At the ML-r2SCAN+U+rVV10 and HSE06 level, O5Ti3 [Cm, monoclinic] shows an ε(0) of 24.
At the ML-r2SCAN and r2SCAN+rVV10 level, CaSc2Se4 [P2/m, monoclinic] shows an ε(0) of 16.
At the ML-r2SCAN+U and HSE06 level, Ca6MoS8 [I4/mmm, tetragonal] shows an ε(0) of 13.
According to ML-r2SCAN and r2SCAN+rVV10, AgSSeY [P21, monoclinic] has an ε(0) of 16.
According to ML-r²SCAN, Al3S10Sn2Sr2Y [Cmc21, orthorhombic] has an ε(0) of 20.
At the ML-r²SCAN level, LiLaO2 [P4/mmm] shows an ε(0) of 39.
According to ML-r2SCAN+U and HSE06, Ba2TiMoO6 [I4/mmm] has an ε(0) of 46.
According to ML-r²SCAN, Sc2Mn28Cd7GeS40 [P3m1] has an ε(0) of 10.
According to ML-r2SCAN and HSE06, Cs2F6Se [P-3m1, trigonal] has an ε(0) of 8.
At the ML-r2SCAN and r2SCAN+rVV10 level, CsDy3Fr2S6 [Cc, monoclinic] shows an ε(0) of 13.
At the ML-r²SCAN level, AgAl6Sb3Sn2Te3 [P-4, tetragonal] shows an ε(0) of 13.
At the ML-r²SCAN level, As6O24Ru4Sr [R-3, rhombohedral] shows an ε(0) of 14.